Estimated by a model fitted to DFT

With ML-r2SCAN+rVV10, we obtain for I4/mcm Pt3Ge(211) on Ibam SiSe2(010) (remark: this method failed a lab check: work of separation) a work of separation of 0.7 J/m².